{"compound": "Ba₂HF₃", "space_group": "Pn3̄m, No. 224", "method": "ML-HSE06", "electronic contribution to the dielectric constant": 2.51}
{"compound": "LaCuS2", "space_group": "Pnma", "system": "La on S's site", "method": "ML-DD-RSH-CAM", "remark": "further charges may be stable", "E(0/+1) - E_VBM [eV]": 2.09}
{"compound": "ordered HgTe₀.₂S₀.₈", "space_group": "Cm, No. 8", "method": "ML-r²SCAN+rVV10", "ΔE_f [eV atom⁻¹]": -0.17}
{"compound": "WNb₃Ba₂O₁₂", "space_group": "R3̄m, No. 166", "method": "ML-r²SCAN+U", "ΔE_f [eV atom⁻¹]": -2.97}
{"compound": "Fe₅CuN₄", "space_group": "P4/mmm, No. 123", "system": "(111) surface plane", "method": "ML-r²SCAN", "ΔE_ads(CO) at the r²SCAN level [eV]": -1.51}
{"compound": "InCdHgCuTe₄", "space_group": "I4̄, No. 82", "system": "temperature: 300", "method": "ML-r²SCAN", "direction-averaged phonon thermal conductivity of the isotopically pure crystal at 300 K from the Boltzmann transport equation with r2SCAN [W/(m K)]": 1.93}
{"compound": "TiC contact on β-Ga₂O₃ (100)", "method": "ML-r²SCAN", "energy per unit interface area [J m-2]": -1.89}
{"compound": "Y2Zn3Sn9Rh8", "space_group": "I-42m", "system": "(110) surface", "method": "ML-r²SCAN", "work function Φ [eV]": 4.23}
{"compound": "HfN (100)/1L WSi₂N₄", "method": "ML-r²SCAN+rVV10 with HSE06 band edges", "remark": "this method failed a lab check", "n-type Schottky barrier [eV]": -0.02}
{"compound": "Pu₂ZnCdLi₄Se₈", "space_group": "P4̄2m, No. 111", "system": "300 K", "method": "ML-r²SCAN", "isotopically pure κ_ph [W/(m K)]": 3.8}
{"compound": "TcFe₂I₈", "space_group": "C2/m, No. 12", "method": "ML-r²SCAN+U+rVV10", "estimated band-gap energy [eV]": 0.90}
{"compound": "a-Hf₀.₉₁P₀.₀₉OxNy (N/(N+O) = 0.06)", "method": "ML-r²SCAN+rVV10", "remark": "a learned potential made the glass", "elastic modulus [GPa]": 141}
{"compound": "R3̄m La₂GeI₂ (0001)/Fm3̄m RbH (100), fit 2", "method": "ML-r²SCAN+rVV10 with HSE06 band edges", "valence band offset ΔE_v (positive if lower in RbH) [eV]": -0.27}
{"compound": "SrO₃", "space_group": "Aea2, No. 41", "system": "cesium incorporated on the strontium sublattice", "method": "an ML model of the study of a defect (r²SCAN, against HSE06's band edges, with one trapped carrier's self-interaction removed)", "remark": "further charges may be stable", "defect formation energy (DFE) with E_F at the center of the band gap, under defect-favoring growth conditions [eV]": 0.07}
{"compound": "MnSb₂O₄", "space_group": "P4₂/mbc, No. 135", "system": "V_Mn migration, ion charge: 2, path: the easiest", "method": "ML-r²SCAN+U on a learned potential's paths", "diffusion barrier [eV]": 1.00}
{"compound": "Zr₃PrF₁₅", "space_group": "R3m, No. 160", "method": "ML-r²SCAN", "static ε_r": 9.6}